| Formula | Theory | Remark | Energy of formation ΔEf [eV per atom] |
|---|---|---|---|
| amorphous Hf44Ta27Si23La6 oxide | ML-r²SCAN+rVV10 | a learned potential made the glass | -3.34 |
| amorphous As21S63Te16 | ML-r²SCAN+rVV10 | a learned potential made the glass | 0.04 |